Estimated by a model fitted to DFT

When the Ti₄O₅ (001)/Ag₂BaGeS₄ (001) interface is calculated with ML-estimated r2SCAN+rVV10 (remark: this method failed a lab check: work of separation), the work per unit area to separate the interface into two free surfaces is 1.1 J m-2.
When the yttrium tetraboride (110)/zirconium trialuminide (001) interface is calculated with ML-estimated r2SCAN+rVV10, the work per unit area to separate the interface into two free surfaces is 3 J m-2.
When the hexagonal yttrium disilicide (112̄0)/Co₂MnGe (110) interface is calculated with ML-estimated r2SCAN+rVV10, the work per unit area to separate the interface into two free surfaces is 2.9 J m-2.
When the LaCu₂ (0001)/osmium (0001) interface is calculated with ML-estimated r2SCAN+rVV10, the work per unit area to separate the interface into two free surfaces is 3.9 J m-2.
When the rhombohedral molybdenum disulfide (0001)/tetragonal germanium dioxide (110) interface is calculated with ML-estimated r2SCAN+rVV10, the work per unit area to separate the interface into two free surfaces is 0.4 J m-2.
When the neodymium diselenide (102̄)/sodium selenide (111) interface is calculated with ML-estimated r2SCAN+rVV10, the work per unit area to separate the interface into two free surfaces is 0.3 J m-2.
When the diplatinum silicide (100)/osmium (0001) interface is calculated with ML-estimated r2SCAN+rVV10, the work per unit area to separate the interface into two free surfaces is 4.2 J m-2.
When the molybdenum (100)/TiAlN₂ (001) [rock salt (100)] interface is calculated with ML-estimated r2SCAN+rVV10, the work per unit area to separate the interface into two free surfaces is 3.2 J m-2.
When the LaCuO₃ (011̄2)/PbTi₃O₇ (100) interface is calculated with ML-estimated r2SCAN+rVV10 (remark: this method failed a lab check: work of separation), the work per unit area to separate the interface into two free surfaces is 0.8 J m-2.
We ran ML-estimated r2SCAN+rVV10 on P-1 HfZrO4(001) [baddeleyite (001)] on Fm-3m CaS(100) and found that its work per unit area to separate the interface into two free surfaces is 0.8 J m-2.
We ran ML-estimated r2SCAN+rVV10 on P63/mmc VP(10-10) on Pm-3m KHgF3(100) (remark: this method failed a lab check: work of separation) and found that its work per unit area to separate the interface into two free surfaces is 2.1 J m-2.
We ran ML-estimated r2SCAN+rVV10 on the tungsten carbide (112̄0)/titanium dioxide (101) (I4₁/amd) interface (remark: this method failed a lab check: work of separation) and found that its work per unit area to separate the interface into two free surfaces is 2.2 J m-2.
We ran ML-estimated r2SCAN+rVV10 on beryllium (0001) in contact with zinc fluoride (100) (rutile structure) (remark: this method has passed no lab check, and failed one on pairs that react) and found that its reversible work per unit area to separate the interface into two free surfaces is 1.3 J m-2.
When the zirconium silicon selenide (001)/lanthanum gallate (100) interface is calculated with ML-estimated r2SCAN+rVV10 (remark: this method failed a lab check: work of separation), the work per unit area to separate the interface into two free surfaces is 0.4 J m-2.
We ran ML-estimated r2SCAN+rVV10 on Im-3m Ta(100) on P-3m1 HfS2(0001) (remark: this method failed a lab check: work of separation) and found that its work per unit area to separate the interface into two free surfaces is 2.1 J m-2.
We ran ML-estimated r2SCAN+rVV10 on Pnnm CuSe2(101) on P63/mmc V2GaC(0001) and found that its work per unit area to separate the interface into two free surfaces is 3.9 J m-2.